Estimates, from a fitted model

Columns: ML-estimated static dielectric constant; ML-estimated formation enthalpy [eV/atom]; ML-estimated energy gap [eV]; ML-estimated shear modulus [GPa]
Tl2Se3: 28.3 -0.23 1.1 9.1
O8V2W: 26.1 -2.2 2.2 48.2
BaTiGe3O9: 12.3 -2.5 3.9 46.7
orthorhombic F (Cmce): 2.69 -0.22 6.2 3.34
LiTaSe3 (R3c): 35.2 -1.0 0.9 20.9
TaZrGdSe6: 31.8 -1.4 0.64 22.5
monoclinic LaMn0.92In0.08TeO6 (C2/c): 14.3 -2.3 2.1 53
CrEuSr2O6: 19.0 -2.9 1.5 45.5